{"compound": "ZnSnO2F2", "space_group": "Pmma", "method": "ML-r2SCAN", "predicted energy band gap [eV]": 2.0}
{"compound": "LiMn3Ni2Sc5", "space_group": "#8", "method": "ML-r2SCAN", "bulk modulus K [GPa]": 65}
{"compound": "Rb5GdMo7O24", "space_group": "P1", "method": "ML-r²SCAN+U", "predicted energy band gap [eV]": 1.6}
{"compound": "Ag2AlFe3", "space_group": "#166", "system": "(10-11) surface plane", "method": "ML-RPBE", "E_ads of CO (RPBE) [eV]": -1.3}
{"compound": "Ag2CLa6", "space_group": "#14", "method": "ML-r2SCAN", "predicted energy band gap [eV]": 0.0}
{"compound": "AsAu3B", "space_group": "#63", "system": "(130) surface plane", "method": "ML-r2SCAN", "WF [eV]": 5.0}
{"compound": "CaMg2Pd9Zn3", "space_group": "#217", "method": "ML-r2SCAN", "formation energy per atom [eV atom⁻¹]": -0.5}
{"compound": "HfTiO4", "space_group": "I41/amd", "system": "(100) surface", "method": "ML-r2SCAN", "valence band maximum below the vacuum level [eV]": 7.7}
{"compound": "SrIrBi2", "space_group": "P4/nmm", "system": "(101) surface", "method": "ML-r2SCAN", "Ead of C using r²SCAN [eV]": 3.1}
{"compound": "Tl2SnW3O12", "space_group": "C2", "method": "ML-HSE06", "predicted energy band gap [eV]": 4.2}
{"compound": "CuLi3Mn4P4", "space_group": "#49", "system": "(010) surface plane, from the bulk band edges", "method": "ML-r2SCAN", "valence band maximum below the vacuum level [eV]": 3.4}
{"compound": "Al18Ni2Sc7SiTi2", "space_group": "#191", "method": "ML-r2SCAN", "predicted energy band gap [eV]": 0.0}
{"compound": "CoTe5", "space_group": "#139", "method": "ML-r2SCAN", "formation energy per atom [eV atom⁻¹]": 0.0}
{"compound": "Ca2In3La9Pd2", "space_group": "#10", "method": "ML-r2SCAN", "formation energy per atom [eV atom⁻¹]": -0.5}
{"compound": "Na3Ta4O12", "space_group": "P1", "method": "ML-HSE06", "predicted energy band gap [eV]": 1.7}
{"compound": "amorphous Si82La13Al5 oxynitride with 7% N", "method": "ML-HSE06", "remark": "a learned potential made the glass", "predicted band gap Eg including band-tail states [eV]": 5.1}